The following values are all machine-learning estimates of the named functional's results, rather than calculations or measurements. Some random noise has been added.

According to estimated r²SCAN, the segregation energy per atom (most stable interface position minus a position inside the semiconductor) for S at a site normally held by Si at the Si(110) face beneath a layer of TaB (remark: an idealized interface) equals -2.4 eV.
The work of separation after relaxation that estimated r2SCAN+rVV10 assigns to the Cu(001)/W2C(111) (ζ-Fe2N type) interface after the addition of 0.62 ML of Cr (remark: this method has passed no lab check, and failed one on pairs that react) is 4.2 J m⁻².
Q: What is the estimated r²SCAN interface segregation energy for the Ru2Si/SiGe(110) interface with an extra vanadium atom between lattice sites (remark: an idealized interface)? A: -2.5 eV.
With exchange and correlation described by estimated HSE06, the binding energy of the complex (isolated defects minus complex) for neutral pair from neutral constituents for the Cu–Sb complex (Cu_i–Sb_O) in rutile GeO2 is 1.2 eV.
In the estimated HSE06 description of the complex formed when the Pt_i defect joins a vacancy with one Te on neighbouring lattice sites in Ge (remark: all defects neutral), the interstitial-to-cluster binding energy is 3.2 eV.
